Task: estimate the ML-DD-r²SCANH with spin-orbit coupling result for C8H16Cl5NbO2 in P-1, #2.
Answer: predicted bandgap energy 5.33 eV